| formula | space group | method | estimated E$_{gap}$ [eV] |
|---|---|---|---|
| Ag$_{2}$Ca$_{2}$InO$_{12}$V$_{3}$ | Cc | ML-HSE06 | 3.74 |
| AlO$_{2}$PS$_{2}$ | P4$_{2}$/m | ML-HSE06 | 4.48 |